BiInO3 (100) (Pna21) contacted by NdMg2 (111) (Fd-3m) / ML-r2SCAN+rVV10 with HSE06 band edges (remark: this method failed a lab check; 4f levels left out) / Schottky barrier to the conduction band 1.3 eV
Cs2Sr2PuO6 (space group C2/m) / ML-r²SCAN / hole effective mass 16 m₀
Pd5As3 (space group P4/ncc, #130) / ML-r²SCAN / Drude plasma frequency 3.5 eV
TlCaIO6 (space group P-31c) / ML-HSE06 / estimated band-gap energy 3.2 eV
InP (110) (F-43m) with a CdZnTe2 (001) (P-4m2) [zincblende (100)] overlayer / ML-r2SCAN+rVV10 with HSE06 band edges / VBM of CdZnTe2 relative to InP 0.4 eV
dysprosium orthoniobate (DyNbO4) (space group I41/a, #88), (001) surface plane / ML-r2SCAN+rVV10 (remark: 4f levels left out) / ionization potential 7.6 eV
amorphous Zn47W21Ni21Sn11 oxide / ML-r2SCAN with HSE06's shift (remark: a learned potential made the glass; this method failed a lab check) / estimated optical band gap (Tauc) 3.7 eV
monolayer HfSe2 on Ni(111) / ML-r2SCAN+rVV10 / unrelaxed work of separation W_sep 1.1 J m-2
Ag7MgAl7TcF32 (space group P1, #1) / ML-HSE06 / electronic contribution to the dielectric constant 2.3
Ho5Sb4O (space group Immm, #71), (105) surface plane / ML-r2SCAN+rVV10 / workfunction 3.7 eV
P42/mnm TaO2(100) on Pm-3m BaZrO3(100) / ML-r2SCAN+rVV10 with HSE06 band edges (remark: this method failed a lab check) / Schottky barrier to the conduction band 0.7 eV
ordered Y2Te0.5Se2.5 (space group I-4, #82) / ML-r2SCAN+rVV10 / bulk modulus B0 56 GPa
amorphous La54S46 oxynitride with 49% N / ML-r2SCAN with HSE06's shift (remark: a learned potential made the glass; this method failed a lab check) / estimated optical band gap (Tauc) 3.5 eV
Ti5Al5Co2Pt4 (space group Immm, #71) / ML-HSE06 / estimated band-gap energy 0.0 eV
amorphous Si22.9Ca17.5B4.5O24.8N30.3 / ML-r2SCAN+rVV10 (remark: a learned potential made the glass) / per-atom formation energy -2.1 eV atom⁻¹
4H-SiC channel with a Mg0.6Hf0.4O1.4 dielectric / ML-r2SCAN with hybrid band edges, after melting in r2SCAN (remark: this method failed a lab check) / conduction band offset (Mg0.6Hf0.4O1.4 relative to 4H-SiC) 0.5 eV
Al2O3 (0001) (R-3c) with a CuGaS2 (101) (I-42d) overlayer / ML-r2SCAN+rVV10 with HSE06 band edges / VBM of CuGaS2 relative to Al2O3 2.3 eV
PaRhMn5 (space group P4/mmm, #123), (104) surface plane / ML-r²SCAN / workfunction 3.9 eV
La2PtGe2 (space group C2/m, #12) / ML-r²SCAN / bulk modulus B0 81 GPa
MgAu2Ga3 (space group Immm, #71) / ML-r²SCAN / estimated band-gap energy 0.0 eV
La2Zr2O7 (110) (Fd-3m) contacted by Mo (110) (Im-3m) / ML-r2SCAN+rVV10 with HSE06 band edges (remark: this method failed a lab check) / Schottky barrier to the conduction band 1.7 eV
In0.5Ga0.5As/Al0.625Ga0.375As0.5Sb0.5 heterojunction (substrate: InAs(001)) / ML-HSE06 + spin-orbit coupling (remark: this method failed a lab check) / CBM of Al0.625Ga0.375As0.5Sb0.5 relative to In0.5Ga0.5As 1.0 eV
Zr2In4HgSeS13 (space group P212121, #19) / ML-r2SCAN+rVV10 / hole effective mass 3.1 m₀
InAs0.375P0.625/GaP0.0625Sb0.9375 on In0.625Al0.375As(001) / ML-HSE06 + spin-orbit coupling (remark: this method failed a lab check) / CBM of GaP0.0625Sb0.9375 relative to InAs0.375P0.625 0.7 eV
Zr3Nb6Cr2Fe2As7 (space group C2/m), (001) surface / ML-r²SCAN / workfunction 3.8 eV
SrPt2O5 (space group P42/mnm, #136) / ML-HSE06 / estimated band-gap energy 1.7 eV
InSe (0001) (P-6m2) with a PrN (100) (Fm-3m) overlayer / ML-r2SCAN+rVV10 with HSE06 band edges (remark: 4f levels left out) / VBM of PrN relative to InSe 1.1 eV
ordered BeTe0.8S0.2 (space group I-4m2, #119) / ML-r2SCAN+rVV10 / effective mass of electrons 0.4 m₀
amorphous FeZrB (atomic ratio Fe:Zr:B = 71:16:13) / ML-r²SCAN (remark: a learned potential made the glass) / density 7.3 g/cm^3
ThNiPb (space group F-43m, #216) / ML-r²SCAN / bulk modulus B0 97 GPa
Pd3Rh2Ru (space group P-3m1, #164), (0001) surface plane / ML-r²SCAN / E_surf 1.5 J m-2
HfGe3O8 (space group Immm, #71) / ML-r²SCAN / modulus of rigidity 131 GPa